compound	space group	case	theory	remark	result
CuGaCrO4	C2221	O migration by the interstitial mechanism, charge: -2, path: the easiest	ML-r2SCAN on a learned potential's paths	-	migration energy 0.60 eV
Cu5Ni4Al	P-1, no. 2	-	ML-r2SCAN+rVV10	-	shear modulus 71 GPa
Co2RhBe3	C2/m, no. 12	(31-1) face	ML-DFT (r2SCAN)	-	electron work function 4.78 eV
LiBa3PtO6	R-3c, no. 167	-	ML-DFT (r2SCAN)	-	E_form -2.19 eV per atom
ScCrVS4	Cm, no. 8	-	ML-DFT (r2SCAN)	-	ωp 0.48 eV
RbScMo2O8	P-3m1, no. 164	(11-20) face, from the bulk band edges	ML-hybrid DFT (HSE06)	-	valence band maximum below the vacuum level 9.26 eV
MgAs2I8	P-1, no. 2	-	ML-hybrid DFT (HSE06)	-	estimated electronic band gap 2.51 eV
V9Pd30Pt5S6	R-3, no. 148	-	ML-DFT (r2SCAN)	without LO-TO splitting	highest Γ-point phonon frequency 336 1/cm
ZrMnCo4Ge2	P4/mmm, no. 123	-	ML-DFT (r2SCAN)	-	shear modulus 93 GPa
scheelite-type RbIO4	-	(001) face	ML-DFT (r2SCAN)	-	valence band maximum below the vacuum level 7.76 eV
ZrRuTe4	P21/m, no. 11	-	ML-DFT (r2SCAN)	-	E_form -0.60 eV per atom
ZrO2–CuTa interface	-	-	ML-DFT (r2SCAN)	a learned potential made the glass; this method failed a lab check	metal gate effective work function 3.98 eV
BaCo4O7	P63/m, no. 176	-	ML-r2SCAN+U	without LO-TO splitting	highest Γ-point phonon frequency 747 1/cm
amorphous Ge59Al17Bi12Ni12 oxide	-	-	ML-DFT (r2SCAN)	a learned potential made the glass	total dielectric constant (electronic + ionic) 8.9
Al7Cu24Bi2Sb	Immm, no. 71	-	ML-DFT (r2SCAN)	-	shear modulus 50 GPa
Fe15Pt40In	P1, no. 1	-	ML-DFT (r2SCAN)	-	estimated electronic band gap 0.00 eV